Estimates for ideal, clean interfaces

| Crystal | Method | Remark | Work of separation (WoS) [J/m^2] |
|---|---|---|---|
| V(110) on Mo2B(101) (CuAl2 type) | ML-estimated r2SCAN+rVV10 | this method has passed no lab check, and failed one on pairs that react | 5.24 |